Machine-learning estimates, not calculations

{"formula": "SrS(100) [Fm-3m] on Sb2Te3(0001) [R-3m]", "xc": "estimated r²SCAN+rVV10", "work of separation per unit area [J/m2]": 0.33}
{"formula": "Al(110) [Fm-3m] on TaSe3(10-2) [P21/m]", "xc": "estimated r²SCAN+rVV10", "work of separation per unit area [J/m2]": 0.96}